Learned estimates of DFT results for real and hypothetical materials (not simulated directly).

## monolayer phosphorene on an iron(110) electrode
ML-r²SCAN+rVV10 with HSE06 band edges results
remark: this method failed a lab check
n-type barrier height: 0.60 eV

## CsNa3Li12Si4O16 (space group I4/m)
ML-r2SCAN results
predicted energy band gap: 5.68 eV

## ScAu on BP(110)
ML-r2SCAN results
interfacial energy: 0.66 J m⁻²

## Ni4Nb5Al (space group I4/mmm)
ML-r²SCAN+rVV10 results
predicted energy band gap: 0.00 eV

## Sr9Zn3Fe5Sn (space group P42/mcm), (100)-oriented surface
ML-r2SCAN results
ΔE_ads(OOH) at the r²SCAN level: 1.14 eV

## LaZrOxNy glass (La:Zr = 78:22, O:N = 54:46)
ML-r²SCAN+rVV10 results
remark: a learned potential made the glass
modulus of elasticity: 77 GPa

## Li2Ho2NiBiAsS5 (space group R3m)
ML-r²SCAN+rVV10 results
effective mass of a hole (m*_h): 0.75 m₀

## ScMn6In7 (space group R3m)
ML-r2SCAN results
formation energy per atom: -0.10 eV per atom

## P4/nmm HfSiS(001) on P63/mcm Y5Si3(10-10)
ML-r²SCAN+rVV10 results
remark: this method failed a lab check
work of separation: 1.71 J m⁻²

## Sr5Sn6O18 (space group C2/c)
ML-r2SCAN results
compression modulus: 130 GPa

## CsRb2TlI6 (space group R-3)
ML-r²SCAN+rVV10 results
effective mass of a hole (m*_h): 2.77 m₀

## ZnTiO3 (space group R-3), (0001) surface
ML-r²SCAN+U results
ionisation energy: 6.68 eV

## In0.25Ga0.75As0.1875P0.8125/In0.25Al0.125Ga0.625As0.875P0.125 on GaAs(001)
ML-HSE06 with spin–orbit coupling results
remark: this method failed a lab check
valence band discontinuity ΔE_v (positive if higher in In0.25Ga0.75As0.1875P0.8125): -0.28 eV

## Ni6GaGe (space group P4/mmm)
ML-r2SCAN results
plasma frequency ω_p: 2.61 eV

## Sr2Rh4Ga3 (space group P4/mmm)
ML-r2SCAN results
plasma frequency ω_p: 3.27 eV

## Pd2Pt3Cu2 (space group C2/m)
ML-r2SCAN results
plasma frequency ω_p: 3.92 eV